Surrogate-model predictions

compound; functional; remark; work of separation per unit area [J m⁻²]
hexagonal WN (0001)/B3 AlSb (111)B; surrogate r²SCAN+rVV10; this method failed a lab check: work of separation; 3.36
orthorhombic Y4C5 (010)/rhombohedral Y2C (0001); surrogate r²SCAN+rVV10; -; 2.83
CsCl-type TiRe (110)/orthorhombic CaCl2 (110); surrogate r²SCAN+rVV10; this method failed a lab check: work of separation; 0.93
I4/mmm Y2BiO2(001) on I4/mmm MoSi2(001); surrogate r²SCAN+rVV10; -; 2.7
cubic Mo3Ge (100)/tetragonal HgI2 (001); surrogate r²SCAN+rVV10; this method failed a lab check: work of separation; 1.66
P21/c MoO2(010) on P21/c Bi2O3(010); surrogate r²SCAN+rVV10; this method failed a lab check: work of separation; 0.46
hexagonal NdGa2 (10-11)/orthorhombic AlO2H (100); surrogate r²SCAN+rVV10; this method failed a lab check: work of separation; 0.68
tetragonal ZrSiSe (001)/oP10-CrB4 (100); surrogate r²SCAN+rVV10; -; 2.1
cubic PrH2 (111)/rhombohedral Y2C (0001); surrogate r²SCAN+rVV10; -; 1.38
orthorhombic Sr2In2O5 (100)/tetragonal GeO2 (110); surrogate r²SCAN+rVV10; -; 1.91
cubic Ca (111)/tetragonal CsN3 (101); surrogate r²SCAN+rVV10; this method failed a lab check: work of separation; 0.66
I4/mcm CuAl2(211) on Pm-3m SrHg(111); surrogate r²SCAN+rVV10; -; 1.7